{"formula": "F-43m ScNiSb(110) on R-3 nickel titanate (0001)", "xc": "ML-r2SCAN+rVV10 with HSE06 band edges", "valence band offset (ScNiSb relative to NiTiO₃) [eV]": 3.3}
{"formula": "Fm-3m MgO(100) on Ibam Ba2ZnAs2(010), fit 2", "xc": "ML-r2SCAN+rVV10 with HSE06 band edges", "valence band offset (MgO relative to Ba₂ZnAs₂) [eV]": -3.2}